Machine-learning estimates for known or invented materials (not first-principles results)

YSi3N5 [P212121]
functional: ML-r2SCAN+SOC
conduction spin splitting: 0.9 meV

monoclinic TlCeSnSe4 [P21, no. 4]
functional: ML-r2SCAN+SOC
conduction spin splitting: 6.0 meV